{"compound": "monoclinic RbMnS2O8", "space_group": "C2/m", "method": "ML-r2SCAN+U", "hole mass [m_e]": 7.1}
{"compound": "monoclinic CaPb2SnCl8", "space_group": "P2/m", "method": "ML-r2SCAN+rVV10", "hole mass [m_e]": 0.90}
{"compound": "C16H14Br6O", "space_group": "P-1", "method": "ML-r2SCAN+rVV10", "hole mass [m_e]": 7.6}
{"compound": "monoclinic SnGeSe3", "space_group": "C2/m", "method": "ML-DFT (r2SCAN)", "hole mass [m_e]": 0.70}
{"compound": "orthorhombic Ca3OSe2", "space_group": "Pnma", "method": "ML-r2SCAN+rVV10", "hole mass [m_e]": 1.13}
{"compound": "SrSnBr4", "space_group": "I-4m2", "method": "ML-r2SCAN+rVV10", "hole mass [m_e]": 0.292}
{"compound": "monoclinic PdSiS3", "space_group": "C2/m", "method": "ML-DFT (r2SCAN)", "hole mass [m_e]": 1.79}
{"compound": "monoclinic C5H14Br2O7Se2Nb", "space_group": "P2_1", "method": "ML-r2SCAN+rVV10", "hole mass [m_e]": 17.2}
{"compound": "trigonal NaLa3Al4O11", "space_group": "P-3m1", "method": "ML-DFT (r2SCAN)", "hole mass [m_e]": 2.12}
{"compound": "orthorhombic Cd2SbAs", "space_group": "Pca2_1", "method": "ML-r2SCAN+rVV10", "hole mass [m_e]": 0.37}
{"compound": "NaLi3Pa2Bi2Se9", "space_group": "P21", "method": "ML-DFT (r2SCAN)", "hole mass [m_e]": 6.9}
{"compound": "HgBeTe2", "space_group": "Pna21", "system": "carriers: holes", "method": "ML-HSE06 with spin-orbit coupling where it matters, averaged at 300 K", "mean hole mass in HSE06 [mₑ]": 0.46}
{"compound": "Cs2HfSb2", "space_group": "Ibam", "method": "ML-r2SCAN+rVV10", "hole mass [m_e]": 0.46}
{"compound": "triclinic Ti6VO12", "space_group": "P1", "method": "ML-r2SCAN+U", "hole mass [m_e]": 11.3}
{"compound": "monoclinic Sr5Zr4TiO15", "space_group": "Cm", "method": "ML-DFT (r2SCAN)", "hole mass [m_e]": 2.67}
{"compound": "triclinic Rb4In4BrCl7F8", "space_group": "P-1", "method": "ML-r2SCAN+rVV10", "hole mass [m_e]": 7.2}
{"compound": "rhombohedral AgH8C13N11", "space_group": "R3", "method": "ML-DFT (r2SCAN)", "hole mass [m_e]": 14.7}
{"compound": "Tl2AgAsCl6", "space_group": "R-3", "method": "ML-r2SCAN+rVV10", "hole mass [m_e]": 0.89}
{"compound": "tetragonal Sr2Cu(OH)4Cl2", "space_group": "P4mm", "method": "ML-r2SCAN+rVV10", "hole mass [m_e]": 3.9}
{"compound": "tetragonal Tl2SrGeSe4", "space_group": "I-42m", "method": "ML-r2SCAN+rVV10", "hole mass [m_e]": 0.48}
{"compound": "trigonal VAgTe2", "space_group": "P3m1", "method": "ML-r2SCAN, averaged at 300 K, over all directions", "mean hole mass [mₑ]": 1.27}
{"compound": "monoclinic C11H14O3S2", "space_group": "P2_1", "method": "ML-r2SCAN+rVV10", "hole mass [m_e]": 9.5}
{"compound": "monoclinic La4Y2O9", "space_group": "C2/m", "method": "ML-DFT (r2SCAN)", "hole mass [m_e]": 4.7}
{"compound": "SnAs4PbSe8", "space_group": "P63/mmc", "method": "ML-r2SCAN+rVV10, without spin-orbit coupling, averaged at 300 K, over all directions", "mean hole mass [mₑ]": 0.57}
{"compound": "monoclinic KEr(SeO3)Cl2", "space_group": "P2_1/c", "method": "ML-DFT (r2SCAN)", "hole mass [m_e]": 10.4}
{"compound": "K3LuGe2Se7", "space_group": "P-1", "method": "ML-DFT (r2SCAN)", "hole mass [m_e]": 1.91}
{"compound": "rhombohedral LiTi2SiP3O14", "space_group": "R-3c", "method": "ML-DFT (r2SCAN)", "hole mass [m_e]": 2.54}
{"compound": "CsPb3SBr11", "space_group": "I-43m", "method": "ML-r2SCAN+rVV10", "hole mass [m_e]": 3.3}
{"compound": "monoclinic TlScCl4", "space_group": "P2/c", "method": "ML-r2SCAN+rVV10", "hole mass [m_e]": 1.41}
{"compound": "K4BaSi3O9", "space_group": "C2", "method": "ML-DFT (r2SCAN)", "hole mass [m_e]": 12.0}
{"compound": "triclinic C14H14F4Sn", "space_group": "P-1", "method": "ML-r2SCAN+rVV10", "hole mass [m_e]": 6.2}
{"compound": "orthorhombic LiCuZrSe3", "space_group": "Pnma", "method": "ML-DFT (r2SCAN)", "hole mass [m_e]": 0.70}